Estimates for ideal, clean interfaces

According to ML-r²SCAN+rVV10, half-Heusler YPtSb (110) with a hexagonal Ti (10-10) overlayer (remark: this method failed a lab check: work of separation) has a work of separation of 2.93 J m-2.